Learned estimates of DFT results for materials that may not exist (not first-principles results).

With ML-r²SCAN+rVV10 with HSE06 band edges, we obtain for bcc Mo(111) on top of tetragonal SrTiN2(001) (remark: this method failed a lab check) an electron Schottky barrier of 0.0 eV. With ML-r²SCAN+rVV10, we obtain for the (113) face of TiNbWAl (P4mm) an E_vac − EF of 4.1 eV. With ML-HSE06, we obtain for Sr2CuSn2O7 (Cmm2) an electronic contribution to the dielectric constant of 3.8. With ML-r2SCAN, we obtain for amorphous (La2O3)0.316(SiO2)0.496(Sc2O3)0.143(Ta2O5)0.045 (remark: a learned potential made the glass) a formation energy per atom of -3.4 eV atom⁻¹.